Surrogate-model predictions

According to estimated HSE06, a Co atom at an interstitial site beside S on the O site in monoclinic HfO2 [P21/c] has a charge-conserving binding energy for S_O(+4) + Co_i(+2) → S_O–Co_i(+6) of -1.38 eV.
At the surrogate HSE06 level, the P_O-V_O pair [+1] in anatase TiO2 shows a kinetic barrier to long-range diffusion of 2.07 eV.
At the ML-predicted r2SCAN level, interstitially diffusing He in fluorite-type CoSi2 shows a rate-limiting migration barrier of 0.31 eV.
At the estimated HSE06 level, a complex of Be at an In site and Zr substituting for In in bixbyite In2O3 shows a binding energy of the neutral pair of 1.99 eV.
According to ML-HSE06, an extra Cl atom between lattice sites adjacent to O at a site normally held by N in bulk hexagonal BN has a binding energy with pair and constituents neutral of 4.08 eV.
At the surrogate HSE06 level, the Lu_W-O_Se pair in bulk 2H-WSe2 (remark: shallow levels aren't counted) shows a 0/-1 level relative to the VBM of 0.28 eV.
According to surrogate HSE06, Ge on Zr's site next to W on Zr's site in monoclinic ZrO2 has a neutral-state association energy of 0.2 eV.
At the ML-HSE06 level, a complex of Zn substituting for Ga and substitutional In on the As site at nearest-neighbour separation in In0.5Ga0.5As, with In and Ga in alternate (001) planes (the real alloy is mostly random) (remark: shallow levels aren't counted) shows a transition level below conduction band (+1/0) of 0.54 eV.
According to ML-predicted HSE06, the As_C substitutional defect directly beside the Cl_i defect in C [Fd-3m] has a charge-conserving binding energy for As_C(+1) + Cl_i(+1) → As_C–Cl_i(+2) of -1.17 eV.
According to ML-predicted HSE06, the Al_C-B_Si complex in 4H-SiC has an energy gain upon Al_C(-1) + B_Si(-1) → Al_C–B_Si(-2) of 0.12 eV.
At the ML-estimated HSE06 level, a nearest-neighbor pair of a Se_N substitution and N in place of one O atom in orthorhombic Si2N2O shows a binding energy (positive if they attract) (Fermi level at the valence band's top) of -0.21 eV.
According to surrogate HSE06, the complex formed by interstitial vanadium and a native Si interstitial in diamond cubic Si has a binding energy of the complex (neutral defects, isolated defects minus complex) of 2.46 eV.
According to surrogate HSE06, a complex of one Al atom in place of a host Hf atom and the Mg-on-Zr substitution at nearest-neighbour separation in HfZrO4 [Pc] (an ordered alloy) (remark: shallow levels aren't counted) has a -1/-3 ionization level above the VBM of 1.68 eV.
According to ML-HSE06, substitutional Nb on the Ga sublattice next to a H_i interstitial in beta-Ga2O3 has a binding energy (Fermi level at the host's own trapped hole's level) of -0.64 eV.
At the surrogate HSE06 level, a complex of Si in place of one Ga atom and Y at a Ga site in zinc-blende GaAs shows a fixed-charge binding energy for Si_Ga(+1) + Y_Ga(0) → Si_Ga–Y_Ga(+1) of 0.08 eV.
According to estimated HSE06, the first-neighbour pair formed by a single Al atom replacing O and the Mn_Al substitutional defect in theta-Al2O3 [C2/m] has a binding energy of the neutral pair of 2.99 eV.
According to surrogate r2SCAN, C in interstitial configuration in the -2 charge state in GeO2 (α-quartz) has a migration enthalpy of 1.95 eV.
According to surrogate HSE06, the K-on-Al substitution with the N vacancy as its nearest neighbour in wurtzite AlN (remark: shallow levels aren't counted) has a thermodynamic 0/-1 level above the valence band of 2.45 eV.
According to ML-estimated HSE06, a complex of Al substituting for Ga and a Mn interstitial in crystalline InGaZnO4, with Ga and Zn ordered in rows has a binding energy (positive if they attract) (Al_Ga(0) + Mn_i(+4) → Al_Ga–Mn_i(+4)) of 0.02 eV.
At the ML-predicted HSE06 level, an extra, interstitial H atom beside Cl on the P site in cubic GaP shows a binding energy for E_F pinned at mid-gap of 1.39 eV.
At the ML-predicted HSE06 level, Ge at a La site paired with a La vacancy in rhombohedral LaAlO3 [R-3c] shows a pair binding energy for a Fermi level at mid-gap of 0.81 eV.
According to ML-HSE06, an extra, interstitial H atom next to a K interstitial in zinc-blende SiGe (an ordered alloy) has a binding energy (positive if they attract) (H_i(+1) + K_i(+1) → H_i–K_i(+2)) of -0.12 eV.
At the estimated HSE06 level, molybdenum substituting for lanthanum paired with a V_O vacancy in A-La2O3 (remark: shallow levels aren't counted) shows a transition level below conduction band (0/-1) of 1.06 eV.
According to estimated HSE06, Sr replacing a Mo atom beside Se on the S site in 2H-MoS2 has a binding energy (positive if they attract) (Se_S(0) + Sr_Mo(-1) → Se_S–Sr_Mo(-1)) of 0.08 eV.
At the estimated HSE06 level, the nearest-neighbour pair of Cd occupying one Ga site and I substituting for N in wurtzite GaN [P63mc] shows a reaction energy gain for Cd_Ga(-1) + I_N(+2) → Cd_Ga–I_N(+1) of 1.27 eV.
At the ML-estimated r2SCAN level, Br atom at an interstitial site in charge state +1 in SiO2 (α-quartz) shows an energy barrier for diffusion (excluding formation) of 0.55 eV.
At the ML-estimated HSE06 level, a complex of Na at a Cu site and a Ti_Cu substitution in cuprite (Cu2O) shows a fixed-charge binding energy (q = +1) of 0.21 eV.
According to surrogate r2SCAN, interstitial K diffusion in SnO2 [P42/mnm] (rutile, charge +1) has an activation energy for migration of 0.29 eV.
At the ML-predicted HSE06 level, a gallium vacancy beside selenium on the antimony site in cubic GaSb (remark: shallow levels aren't counted) shows a transition level above valence band (0/-1) of 0.08 eV.
At the ML-predicted HSE06 level, the Nb_Sn-Cu_i pair in litharge-type SnO shows a binding energy (positive if they attract) (Nb_Sn(+1) + Cu_i(+1) → Nb_Sn–Cu_i(+2)) of -0.12 eV.
At the ML-HSE06 level, the nearest-neighbour configuration of In at a site normally held by Hf and the Ti-on-Hf substitution in HfSiO4 [I41/amd] shows a defect-pair binding energy for In_Hf(-1) + Ti_Hf(0) → In_Hf–Ti_Hf(-1) of 0.06 eV.